Calculated results with some random noise added

Task: estimate the approximate HSE06 result for F on N's site next to Si on Ga's site in wurtzite GaN in P63mc.
Answer: pair binding energy (positive = bound) for $\mathrm{F_{N}}$[0] + $\mathrm{Si_{Ga}}$[+1] → ($\mathrm{F_{N}}$-$\mathrm{Si_{Ga}}$)[+1] -0.07 eV